ML-r2SCAN+rVV10 predicts that a-(SiO2)0.78(B2O3)0.091(Al2O3)0.079(Na2O)0.049 (remark: a learned potential made the glass) has an E of 58 GPa. ML-r2SCAN+rVV10 predicts that a-(HfO2)0.49(MgO)0.42(ZrO2)0.09 (remark: a learned potential made the glass) has an E of 141 GPa. ML-r2SCAN+rVV10 predicts that a-Ge39Te21Se20S20 (at.%) (remark: a learned potential made the glass) has an E of 22.6 GPa. ML-r2SCAN+rVV10 predicts that a-(Ta2O5)0.42(La2O3)0.33(Nb2O5)0.25 (remark: a learned potential made the glass) has an E of 80 GPa.